Estimates for ideal, clean interfaces

crystal  method  remark  result
CrSBr(001) (Pmmn) with an Ag(111) (Fm3̄m) overlayer  ML-estimated r²SCAN+rVV10  this method failed a lab check: work of separation  work of interfacial separation 0.35 J m⁻²
DyCl₃(010) (Cmcm) with a Ti₂GaC(0001) (P6₃/mmc) overlayer  ML-estimated r²SCAN+rVV10  this method failed a lab check: work of separation  work of interfacial separation 1.65 J m⁻²
SnO(001) (P4/nmm) with a Sm₂O₂Se(011̄1) (P3̄m1) overlayer  ML-estimated r²SCAN+rVV10  -  work of interfacial separation 0.33 J m⁻²
SrHfO₃(001) (orthorhombic perovskite type) covered by Ba(110)  ML-estimated r²SCAN+rVV10  this method failed a lab check: a work of adhesion's change between two substrates  work of separation (WoS) 0.9 J m⁻²
SrZrO₃(001) (Pnma) with a PbTiO₃(210) (P4mm) overlayer  ML-estimated r²SCAN+rVV10  -  work of interfacial separation 1.75 J m⁻²
La₂O₂S(011̄1) (P3̄m1) with a Ta₃B₂(100) (P4/mbm) overlayer  ML-estimated r²SCAN+rVV10  this method failed a lab check: work of separation  work of interfacial separation 1.58 J m⁻²
PbSb₂O₆(101̄1) (P3̄1m) with a FeAs₂(010) (Pnnm) overlayer  ML-estimated r²SCAN+rVV10  -  work of interfacial separation 1 J m⁻²
Si(110) (Fd3̄m) with a GdGaO₃(100) (Pnma) overlayer  ML-estimated r²SCAN+rVV10  -  work of interfacial separation 2.02 J m⁻²
RuAl₂(001) (Fddd) with a ZrW₂(111) (Fd3̄m) overlayer  ML-estimated r²SCAN+rVV10  this method failed a lab check: work of separation  work of interfacial separation 4.37 J m⁻²
PdSb₂(111) (Pa3̄) with a NbB(111) (Cmcm) overlayer  ML-estimated r²SCAN+rVV10  -  work of interfacial separation 2.95 J m⁻²
Y₂GeO₅(101̄) (C2/c) with a Pd₂Si(101̄0) (P6̄2m) overlayer  ML-estimated r²SCAN+rVV10  this method failed a lab check: work of separation  work of interfacial separation 1.08 J m⁻²
TiGa₃(101) (I4/mmm) with an YNi₂(110) (Fd3̄m) overlayer  ML-estimated r²SCAN+rVV10  -  work of interfacial separation 3.64 J m⁻²